These calculated values have been blurred a little, so none is exact

crystal	symmetry	case	theory	remark	result
4H-SiC	-	Sc–C complex (Sc_Si–C_Si)	approximate HSE06 hybrid DFT	-	Eb (C_Si^{0} + Sc_Si^{-1} → (C_Si-Sc_Si)^{-1}, isolated defects minus complex) 0.06 eV
monoclinic HfO2	P2_1/c	Ti–F complex (Ti_Hf–F_O)	approximate HSE06 hybrid DFT	-	Eb (EF at the CBM, isolated defects minus complex) 0.39 eV
monoclinic Ga2O3	-	vacancy–F complex (V_Ga–F_O)	approximate HSE06 hybrid DFT	v_Ga(+2) can rearrange into a lower defect; the host may rearrange around v_Ga(+2); v_Ga can rearrange into a lower defect	Eb (Fermi level at the host's own trapped hole's level, isolated defects minus complex) -0.81 eV
hexagonal La2O3	P-3m1	Si on La's site next to Si on La's site	approximate HSE06 hybrid DFT	-	Eb (neutral defects, isolated defects minus complex) 0.87 eV
GaN	-	Sc–C complex (Sc_Ga–C_Ga)	approximate HSE06 hybrid DFT	-	Eb (C_Ga^{+2} + Sc_Ga^{0} → (C_Ga-Sc_Ga)^{+2}, isolated defects minus complex) 0.51 eV
MgO	Fm-3m	Hf migration by the interstitial mechanism, rock-salt, charge +4	approximate r2SCAN meta-GGA	1 of the search's elastic bands or relaxations gave no result, which could hide a lower path; r2SCAN's barrier changed by +1.18 eV from the smaller supercell to the larger, so it may not be converged in the cell's size; In r2SCAN another form that isn't compact lies up to 0.4 eV below the one that the barrier counts from	migration barrier in all three dimensions 3.56 eV
wurtzite AlN	P63mc	C on N's site next to interstitial H	approximate HSE06 hybrid DFT	C_N–H_i(+4) may not be converged	Eb (C_N^{+3} + H_i^{+1} → (C_N-H_i)^{+4}, isolated defects minus complex) 0.47 eV
diamond cubic Si	Fd-3m	Al on Si's site next to a vacancy of Si	approximate HSE06 hybrid DFT	-	(0/−1) level relative to the valence band maximum 0.59 eV
GaSb	-	vacancy–Be complex (V_Ga–Be_Ga)	approximate HSE06 hybrid DFT	at or just beyond a band edge in HSE06	(−3/−4) level's depth below the conduction band minimum 0.49 eV
monoclinic ZrO2	P2_1/c	Ga–Ca complex (Ga_Zr–Ca_Zr)	approximate HSE06 hybrid DFT	the host may rearrange around Ca_Zr–Ga_Zr(-1)	(−1/−3) level's depth below the conduction band minimum 3.29 eV
bixbyite In2O3	Ia-3	Ti–Sn complex (Ti_In–Sn_In)	approximate HSE06 hybrid DFT	-	Eb (Sn_In^{+1} + Ti_In^{+1} → (Sn_In-Ti_In)^{+2}, isolated defects minus complex) -0.13 eV
HfSiO4	I41/amd	F on O's site next to P on Si's site	approximate HSE06 hybrid DFT	-	Eb (neutral defects, isolated defects minus complex) 3.78 eV
2H-WSe2	P63/mmc	Cl on Se's site next to Re on W's site	approximate HSE06 hybrid DFT	-	(+1/0) level relative to the valence band maximum 0.83 eV
quartz (SiO2)	P3_221	P–As complex (P_Si–As_Si)	approximate HSE06 hybrid DFT	the host may rearrange around As_Si–P_Si(0)	Eb (As_Si^{-1} + P_Si^{+1} → (As_Si-P_Si)^{0}, isolated defects minus complex) 1.91 eV
α-Al2O3	R-3c	Ti–Si complex (Ti_Al–Si_Al)	approximate HSE06 hybrid DFT	-	(+1/0) level relative to the valence band maximum 6.09 eV
C	Fd-3m	P on C's site next to S on C's site	approximate HSE06 hybrid DFT	-	(+1/−1) level relative to the valence band maximum 3.34 eV
bixbyite Y2O3	-	Si–Si complex (Si_Y–Si_Y)	approximate HSE06 hybrid DFT	the host may rearrange around Si_Y–Si_Y(+4)	(+4/+3) level relative to the valence band maximum 0.56 eV
hexagonal BN	-	vacancy–vacancy complex (V_N–V_B)	approximate HSE06 hybrid DFT	-	(0/−1) level's depth below the conduction band minimum 3.27 eV
fluorite CaF2	-	vacancy–vacancy complex (V_F–V_F)	approximate HSE06 hybrid DFT	-	(0/−1) level's depth below the conduction band minimum 0.97 eV
GeO2	P42/mnm	Ag migration by the interstitial mechanism, rutile, charge +2, unpaired electrons: 1	approximate r2SCAN meta-GGA	-	migration barrier Em in the [0 0 1] direction 1.25 eV
monoclinic HfZrO4	Pc	W–Si complex (W_Hf–Si_Hf), an ordered alloy	approximate HSE06 hybrid DFT	some electrons of Si_Hf–W_Hf(-3) may be the host's own; some electrons of Si_Hf–W_Hf(-6) may be the host's own; Si_Hf–W_Hf(-6) may not be converged; the host may rearrange around Si_Hf–W_Hf(-6)	(−3/−6) level relative to the valence band maximum 5.56 eV